# Properties predicted by machine learning

At the ML model of a learned potential level, 71GeO2·25TiO2·4SrO glass shows a dens. of 3.50 g/cm^3.
According to an ML model of a learned potential, amorphous S70Ti17Al13 oxynitride with 14% N has a dens. of 3.06 g/cm^3.
According to an ML model of a learned potential, 75SiO2·25MgO glass has a dens. of 2.34 g/cm^3.
According to an ML model of a learned potential, amorphous Sb59Sc35Ti6 oxynitride with 25% N has a dens. of 4.81 g/cm^3.
At the ML model of a learned potential level, Ga16Ge26Se58 glass shows a dens. of 4.59 g/cm^3.
According to an ML model of a learned potential, 25.8Ta2O5·40.3MgO·34SiO2 glass has a dens. of 5.03 g/cm^3.
According to an ML model of a learned potential, amorphous Ge29Ga13Te52Si6 has a dens. of 5.09 g/cm^3.
At the ML model of a learned potential level, Sr0.58Si0.28Sc0.14O0.791N0.372 glass shows a dens. of 3.98 g/cm^3.
At the ML model of a learned potential level, Ga6Ge9Te85 glass shows a dens. of 5.54 g/cm^3.
At the ML model of a learned potential level, 67.5SiO2·28.5Al2O3·4Y2O3 glass shows a dens. of 2.61 g/cm^3.
At the ML model of a learned potential level, amorphous Si92Y5Sc3 oxide shows a dens. of 2.33 g/cm^3.
At the ML model of a learned potential level, amorphous Si14Ge9Sb5Te66Se6 shows a dens. of 4.91 g/cm^3.
According to an ML model of a learned potential, amorphous Ta19Se81 has a dens. of 4.79 g/cm^3.
At the ML model of a learned potential level, 71SiO2·21.3La2O3·7.7Ta2O5 glass shows a dens. of 4.39 g/cm^3.
According to an ML model of a learned potential, 52SiO2·45MgO·3TiO2 glass has a dens. of 2.58 g/cm^3.
At the ML model of a learned potential level, amorphous Si41Te42S17 shows a dens. of 3.52 g/cm^3.
At the ML model of a learned potential level, amorphous Si60Ta40 oxide shows a dens. of 4.07 g/cm^3.
At the ML model of a learned potential level, amorphous Ge40Si15Se25Te20 shows a dens. of 4.48 g/cm^3.
According to an ML model of a learned potential, 70.1SiO2·24.7La2O3·5.2Al2O3 glass has a dens. of 4.02 g/cm^3.
At the ML model of a learned potential level, (SiO2)0.7(TiO2)0.3 glass shows a dens. of 2.53 g/cm^3.
According to an ML model of a learned potential, 77.3SiO2·19Sc2O3·3.7La2O3 glass has a dens. of 2.90 g/cm^3.
According to an ML model of a learned potential, 85.1SiO2·6.4La2O3·8.5TiO2 glass has a dens. of 2.70 g/cm^3.
At the ML model of a learned potential level, amorphous Si88Y6Ta6 oxynitride with 6% N shows a dens. of 2.72 g/cm^3.
At the ML model of a learned potential level, non-crystalline Si0.45Y0.28Ta0.27O1.24N0.51 shows a dens. of 5.10 g/cm^3.